CuZn (110)/monolayer Bi2Se3 junction by ML-r2SCAN+rVV10 with HSE06 band edges (remark: this method failed a lab check) => electron injection barrier -0.81 eV